ML estimates for known or invented materials.

[ML-r2SCAN+rVV10] Rb2AgAsS4 in Fddd (remark: without LO-TO splitting): ω_max(Γ) = 420 cm⁻¹
[an ML model of the study of adsorption in HSE06 (starting from r2SCAN+rVV10's structures)] In2HfS3 in No. 11, (100) slab: oxygen adsorption energy calculated with the HSE06 hybrid functional = 1.29 eV
[ML-r2SCANh] CsUWO6 in No. 74: total (electronic + ionic) dielectric constant = 34.8
[ML-r²SCAN] Ba3Al4Ga2Ge18P6 in No. 129: elastic shear modulus = 46.8 GPa
[ML-r²SCAN] Ca3Ag2Ge in No. 164: intrinsic resistivity at 300 K = 41.1 micro-ohm cm
[ML-r²SCAN] BaCoF4 in No. 140, at a temperature of 300 K: lattice contribution to thermal conductivity in the isotopically pure limit = 1.47 W/(m K)
[ML-r2SCAN+rVV10] tetragonal MnGa (001) on tetragonal MgF2 (100) (remark: this method failed a lab check): work of separation W_sep = 0.61 J m⁻²
[ML-r²SCAN] SnPb(SrO3)2 in No. 148: predicted E_gap = 1.44 eV
[an ML model of a dielectric-dependent hybrid + spin-orbit coupling] interface of NaNbxSb1−xO3 (x = 0.75) with CaSnO3, pseudomorphic on AgNbO3(001) (remark: this method failed a lab check): valence band offset ΔE_v (positive if lower in the second layer) = 0.52 eV
[an ML model of a learned potential] melt-quenched amorphous 50.9Y2O3-21.6La2O3-19SiO2-8.6TiO2 (mol%): volumetric mass density = 5.07 g cm⁻³
[ML-r²SCAN] Y2O2(CO3) in No. 15, (010) slab, from the bulk band edges: ionization energy = 6.93 eV
[ML-r²SCAN] Sr5Zn6CoCu2 in P-1: free-carrier plasma frequency = 2.45 eV